compound & space group & theory & imaginary permittivity ε″ at 633 nm \\
\hline
MgRh6In5 & Immm, orthorhombic & ML-r2SCAN & 18 \\
Tb2NdZn6Rh3 & Imm2 & ML-r2SCAN & 19 \\
LaRh2P2 & I4/mmm, tetragonal & ML-r2SCAN & 15 \\
Ba5Ca8In2Pt2Au4 & P4/mmm, tetragonal & ML-r2SCAN & 11 \\
Fe4Co8Ga3Ge & Pm-3m, cubic & ML-r2SCAN & 31 \\
Sr4In2Si5Ni2 & R3m & ML-r2SCAN & 14 \\
CaPdSb & Imma, orthorhombic & ML-r2SCAN & 10 \\
La14Cu5Sn4Ge7Rh14 & P2/m & ML-r2SCAN & 18 \\